Machine-learning estimates, not calculations

{"formula": "indium gallium zinc oxide (InGaZnO4)", "sg": "P2/m", "case": "Fe at the In position paired with Y at the Ga position, ordered arrangement of the alloy atoms", "xc": "ML-estimated hybrid DFT (HSE06)", "complex binding energy ((Fe_In–Y_Ga)^-1 formed from Fe_In^-1 + Y_Ga^0, > 0 is attractive) [eV]": 0.16}
{"formula": "alpha-Al2O3", "sg": "R-3c", "case": "Si on Al's site next to interstitial Na", "xc": "ML-estimated hybrid DFT (HSE06)", "complex binding energy ((Si_Al–Na_i)^+2 formed from Si_Al^+1 + Na_i^+1, > 0 is attractive) [eV]": -0.34}
{"formula": "2H-AlN", "case": "Sc at the Al position paired with Y at the Al position", "xc": "ML-estimated hybrid DFT (HSE06)", "complex binding energy ((Sc_Al–Y_Al)^+1 formed from Sc_Al^0 + Y_Al^+1, > 0 is attractive) [eV]": 0}
{"formula": "diamond-cubic Ge", "case": "As substitutional paired with a Se substitutional", "xc": "surrogate hybrid DFT (HSE06)", "complex binding energy (neutral defects, > 0 is attractive) [eV]": 0.42}
{"formula": "cubic GaAs", "case": "Ga antisite on the As site paired with Na at the Ga position", "xc": "surrogate hybrid DFT (HSE06)", "complex binding energy (Fermi energy at the conduction band edge, > 0 is attractive) [eV]": -1.01}
{"formula": "sphalerite (ZnS)", "case": "Cl at the S position paired with an O interstitial", "xc": "estimated hybrid DFT (HSE06)", "complex binding energy (Fermi energy at the conduction band edge, > 0 is attractive) [eV]": 1.32}
{"formula": "wurtzite GaN", "sg": "P63mc", "case": "interstitial Ga next to interstitial H", "xc": "surrogate hybrid DFT (HSE06)", "complex binding energy ((Ga_i–H_i)^+2 formed from Ga_i^+1 + H_i^+1, > 0 is attractive) [eV]": 1.2}
{"formula": "4H-SiC", "case": "As at the Si position paired with Sn at the Si position", "xc": "estimated hybrid DFT (HSE06)", "complex binding energy (Fermi energy at the conduction band edge, > 0 is attractive) [eV]": -0.03}